Estimates, from a fitted model

Columns: ML-estimated coefficient of linear thermal expansion [10⁻⁶/K]; ML-estimated thermal conductivity [W/m·K]; ML-estimated mean atomic volume [Å³]; ML-estimated Debye temperature [K]
Zr₀.₅Ru₀.₅C₀.₉₄ = 7.1, 21.9, 11.45, 560
HfMo₂Se₈ = 14.0, 1.40, 24.9, 180
Dy0.6Nd0.4 = 11.8, 8.8, 32.2, 170
Y2Si2S7 = 8.2, 1.90, 22.6, 320
Ti₉Sn₅ = 12.1, 3.87, 18.64, 340
calcium tetraborate = 8.2, 12.0, 8.16, 940
Cu₄Sn = 18.4, 71, 13.60, 290
RbSi₅BO₁₂ = 9.0, 2.37, 13.31, 580